Estimates from a network trained on simulations for possibly hypothetical materials (not first-principles results)

Compound & Theory & Remark & Valence offset (film less substrate) [eV] \\
\hline
F-43m BeS(110) on Pmc21 AlInN2(010) [wurtzite (10-10)] & ML-r²SCAN+rVV10 with HSE06 band edges & - & 0.08 \\
P-3m1 SrMg2As2(0001) on P2/c GdTaO4(001) & ML-r²SCAN+rVV10 with HSE06 band edges & 4f levels left out & 4.34 \\
rhombohedral RbDyS$_{2}$ (10-14)/orthorhombic SrSnO$_{3}$ (010) junction & ML-r²SCAN+rVV10 with HSE06 band edges & 4f levels left out & 1.86 \\
cubic ZnTe (111)A/rhombohedral CrGeTe$_{3}$ (0001) junction & ML-r²SCAN+rVV10 with HSE06 band edges & - & 0.50 \\
I-4 Hg2GeSe4(001) on P3121 Te(10-10) & ML-r²SCAN+rVV10 with HSE06 band edges & - & -0.84 \\
Fm-3m PbSe(100) on F-43m GaAs(110), fit 2 & ML-r²SCAN+rVV10 with HSE06 band edges & - & 0.09 \\
monoclinic HfZrO$_{4}$ (001) [ferroelectric hafnia (100)]/cubic ZnTe (110) junction & ML-r²SCAN+rVV10 with HSE06 band edges & - & -3.39 \\
tetragonal SnO (001)/cubic Ge (100) junction & ML-r²SCAN+rVV10 with HSE06 band edges & - & -0.31 \\
orthorhombic CdP$_{2}$ (100)/monoclinic Y$_{2}$SiO$_{5}$ (20-1) junction & ML-r²SCAN+rVV10 with HSE06 band edges & - & 2.98 \\
tetragonal CaHI (001)/stannite-type Ag$_{2}$ZnSnS$_{4}$ (110) junction, fit 2 & ML-r²SCAN+rVV10 with HSE06 band edges & - & -0.49 \\
γ-Ca$_{2}$GeO$_{4}$ (010)/chalcopyrite AgGaTe$_{2}$ (101) junction & ML-r²SCAN+rVV10 with HSE06 band edges & - & -2.90 \\
orthorhombic antiperovskite Ba$_{3}$GeO (010)/orthorhombic Bi$_{2}$MoO$_{6}$ (100) junction & ML-r²SCAN+rVV10 with HSE06 band edges & - & 2.93 \\
tetragonal Cu$_{2}$CdGeSe$_{4}$ (001)/cubic MgS (100) junction & ML-r²SCAN+rVV10 with HSE06 band edges & - & 1.18 \\
rhombohedral Sb$_{2}$Te$_{2}$Se (0001)/cubic MgS (100) junction, fit 2 & ML-r²SCAN+rVV10 with HSE06 band edges & - & 1.17 \\
trigonal Li$_{2}$CeP$_{2}$ (0001)/trigonal BaMg$_{2}$Sb$_{2}$ (0001) junction & ML-r²SCAN+rVV10 with HSE06 band edges & - & -0.84 \\
I4/mmm SrO2(001) on Fd-3m La2Zr2O7(110) & ML-r²SCAN+rVV10 with HSE06 band edges & - & 0.61 \\
rhombohedral IrF$_{3}$ (01-12)/hexagonal CuAlO$_{2}$ (11-20) junction & ML-r²SCAN+rVV10 with HSE06 band edges & - & 0.21 \\
hexagonal LaSeF (10-10)/cubic ZrO$_{2}$ (111) junction & ML-r²SCAN+rVV10 with HSE06 band edges & - & 2.15 \\
chalcopyrite CuAlTe$_{2}$ (001)/zircon-type TbPO$_{4}$ (110) junction & ML-r²SCAN+rVV10 with HSE06 band edges & 4f levels left out & 2.95 \\
cubic HgF$_{2}$ (100)/t-ZrO$_{2}$ (001) junction & ML-r²SCAN+rVV10 with HSE06 band edges & - & -0.40 \\
cubic NaCl (110)/orthorhombic BaZnF$_{4}$ (010) junction & ML-r²SCAN+rVV10 with HSE06 band edges & - & 1.70 \\
cubic CsBr (110)/cubic CaO (100) junction & ML-r²SCAN+rVV10 with HSE06 band edges & - & -1.12 \\
I-42d ZnSnP2(100) on R-3 CaSnF6(11-20) & ML-r²SCAN+rVV10 with HSE06 band edges & - & 5.96 \\
hexagonal BN (0001)/monoclinic LaNbO$_{4}$ (010) junction & ML-r²SCAN+rVV10 with HSE06 band edges & - & 1.32 \\
R-3 ZnSnF6(01-12) on Pbcn CaNb2O6(100) & ML-r²SCAN+rVV10 with HSE06 band edges & - & -5.21 \\
I-42m Cu2CdSiTe4(110) on Fm-3m HoN(100), fit 2 & ML-r²SCAN+rVV10 with HSE06 band edges & 4f levels left out & 0.03 \\
Fm-3m HfO2(110) on P63/mmc BaAgP(0001) & ML-r²SCAN+rVV10 with HSE06 band edges & - & -4.76 \\
hexagonal LiO (0001)/orthorhombic RuAs$_{2}$ (010) junction & ML-r²SCAN+rVV10 with HSE06 band edges & - & -0.01 \\
cubic ThO$_{2}$ (110)/pyrochlore Gd$_{2}$Sn$_{2}$O$_{7}$ (110) junction & ML-r²SCAN+rVV10 with HSE06 band edges & 4f levels left out & 0.42 \\
rhombohedral BaGeF$_{6}$ (01-12)/tetragonal AcOCl (001) junction & ML-r²SCAN+rVV10 with HSE06 band edges & - & -3.35 \\
P63/m Si3N4(10-10) on P42/mnm MgF2(110) & ML-r²SCAN+rVV10 with HSE06 band edges & - & 4.14 \\
cubic LiBr (100)/rhombohedral Y$_{6}$WO$_{12}$ (01-12) junction & ML-r²SCAN+rVV10 with HSE06 band edges & - & 0.34 \\